This document contains no calculations or measurements, only machine-learned estimates of what each named method would give. Some random noise has been added.

Estimated HSE06 | interstitial Cl next to interstitial Fe in diamond-cubic Ge (Fd-3m) | binding energy (positive if they attract) (between neutral defects) | about 0.8 eV
Evaluating the binding energy of the complex (positive if bound) for neutral defects for the palladium-manganese pair (Pd_{i}–Mn_{Si}) in diamond cubic Si with estimated HSE06 gives 1.6 eV.
In estimated HSE06, the trapping energy (energy released when the neutral cluster binds one more neutral interstitial) associated with the S_i defect attached to the SnV complex in diamond-cubic Ge (Fd-3m) is about 2.7 eV.
The value we adopt for the estimated r2SCAN solute segregation energy (energy with the dopant at its preferred interface site less that with it in the semiconductor) of a single As atom replacing Si at the Si (110) face beneath a layer of RhSi (remark: an idealized interface) is -0.8 eV.
With estimated r²SCAN+rVV10, the relaxed interfacial work of separation for the Ag (111)/Sr-terminated SrHfO3 (010) interface with Cl at 8.5 atoms per nm² (remark: this method failed a lab check: a work of adhesion's change between two substrates) is 0.88 J/m2.
Estimated HSE06 predicts the pairing energy (energy cost of separating the pair) for neutral pair from neutral constituents for the Zr–Ta complex (Zr$_\text{i}$–Ta$_\text{i}$) in α-SnO (P4/nmm, tetragonal) to be 0.1 eV.
